Q: What does ML-r²SCAN with HSE06 band edges give for the interface between Hf and c-BN (110) (remark: this method failed a lab check)?
A: The E_c − E_F at the interface is 3.45 eV.

Task: estimate the ML-r²SCAN with HSE06 band edges result for the interface between Ti₂In₅ and β-Ga₂O₃ (010) (remark: this method failed a lab check).
Answer: E_c − E_F at the interface 0.25 eV

Q: What does ML-r²SCAN with HSE06 band edges give for Sc5Si3 on Si(001), with segregated Be (remark: this method failed a lab check)?
A: The E_c − E_F at the interface is 0.21 eV.

Task: estimate the ML-r²SCAN with HSE06 band edges result for the interface between CaBi₂ and 4H-SiC (0001̄) (remark: this method failed a lab check).
Answer: E_c − E_F at the interface 2.29 eV